# Learned estimates of DFT results for known or invented materials

We ran ML-r²SCAN on CrPt5 [Cmmm] and found that its rms Fermi velocity is 3.19 ×10⁵ m/s.

When orthorhombic ScPdCu2 [Pmmn, #59] is calculated with ML-r²SCAN, the lowest plasma frequency is 4.01 eV.